Within ML-DFT-r2SCAN, the (2 1 1) facet of ordered Ta0.5Nb0.5CuTc in Amm2, orthorhombic is found to have a surface energy of 2.6 J/m².
Within ML-DFT-HSE06, a N$_{\mathrm{O}}$ center in strontium aluminum ruthenium oxide (SrAl$_{2}$Ru$_{2}$O$_{7}$) in R32 (remark: further charges may be stable) is found to have an E(0/-) - E$_{VBM}$ of 1.5 eV.
A Mo$_{\mathrm{Sb}}$ center in CsSbH$_{2}$Cl$_{8}$ in P-1 was studied in ML-DFT-HSE06 (remark: further charges may be stable), where its E(0/-) - E$_{VBM}$ equals 2.7 eV.
Within ML-DFT-HSE06, In3SbP2 in P-1 is found to have an estimated energy band gap of 0.5 eV.
Within ML-r²SCAN with HSE06 band edges, Mn on Li's site in Li2CdTiO4 in P4122 (remark: further charges may be stable) is found to have an E(0/-) - E$_{VBM}$ of 3.9 eV.
ytterbium manganese germanide (YbMn$_{6}$Ge$_{6}$) in Amm2 was studied in ML-DFT-r2SCAN, where its elastic shear modulus equals 70 GPa.
Mn3Ir on amorphous Al2O3 was studied in ML-DFT-r2SCAN (remark: a learned potential made the glass; this method failed a lab check), where its Φ$_{m}$,eff equals 4.5 eV.
the cubic Ag(110)/tetragonal Sn(110) interface was studied in ML-r²SCAN+rVV10 (remark: this method failed a lab check), where its ideal work of separation equals 1.7 J/m².
Within ML-DFT-r2SCAN, O in Ni at 800 K is found to have a free energy change per solute atom on segregation from the bulk to grain boundaries of -1.3 eV.
Within ML-DFT-r2SCAN, Ba$_{2}$MgZnS$_{2}$O$_{2}$ in P-1 is found to have an electron effective mass of 0.4 m_e.
non-crystalline Si$_{7}$As$_{32}$Te$_{61}$ was studied in ML-r²SCAN with HSE06's shift (remark: a learned potential made the glass; this method failed a lab check), where its estimated Tauc bandgap E$_{g}$ equals 0.7 eV.
Within ML-r²SCAN with hybrid band edges, a-Lu$_{0.9}$Mg$_{0.1}$O$_{1.45}$/4H-SiC (remark: a learned potential made the glass; this method failed a lab check) is found to have a conduction band discontinuity (insulator minus the semiconductor) of 0.0 eV.
Within ML-r²SCAN+rVV10, the (321) surface plane of barium lead selenide (BaPb$_{15}$Se$_{16}$) in Im-3m (from the bulk band edges) is found to have an ionization energy of 4.4 eV.
The (20-1) surface plane of Ca$_{3}$Pd$_{4}$Al$_{2}$ intermetallic in C2/m was studied in ML-RPBE, where its DFT (RPBE) adsorption energy for O* equals -1.5 eV.
Within ML-DFT-r2SCAN, a Ni$_{3}$Fe electrode on a-ZrO$_{2}$ (remark: a learned potential made the glass) is found to have a work of separation W$_{sep}$ without relaxation of 1.9 J/m².
A v$_{\mathrm{H}}$ center in C$_{8}$H$_{12}$N$_{2}$S$_{4}$ in P2$_{1}$/c was studied in ML-DFT-HSE06 (remark: further charges may be stable), where its E(0/-) - E$_{VBM}$ equals 3.0 eV.
Cu$_{2}$SrGeS$_{4}$ in Pmn2$_{1}$ was studied in ML-DFT-r2SCAN (remark: without LO-TO splitting), where its highest optical phonon frequency at Γ equals 398 cm^-1.
Within ML-r²SCAN+rVV10, Sr2Y3ZrSbAs5 in P2/m is found to have a ħω_p of 2.5 eV.
a-Ca$_{53}$Zr$_{29}$Ga$_{18}$ was studied in ML-DFT-r2SCAN (remark: a learned potential made the glass), where its density equals 3.0 g cm⁻³.
Within ML-HSE06 + SOC, CdTe/Al0.0625Ga0.9375Sb on CdTe(110) (remark: this method failed a lab check) is found to have a valence-band offset (first layer minus the second layer) of -0.8 eV.
Within ML-r²SCAN+rVV10, C14H12N2O3 in Cc is found to have an electron effective mass of 8 m_e.
the tetragonal Ga$_{2}$AsP(100) [zincblende (110)]/tetragonal ScVO$_{4}$(101) interface was studied in ML-r²SCAN+rVV10 (remark: this method failed a lab check), where its ideal work of separation equals 0.6 J/m².
Hf in dilute solid solution in niobium metal in Im-3m was studied in ML-DFT-r2SCAN, where its enthalpy of solution from the pure element equals 0.3 eV.
Co$_{2}$Te$_{2}$O$_{7}$ in Ima2 was studied in ML-DFT-r2SCAN, where its bulk elastic modulus equals 71 GPa.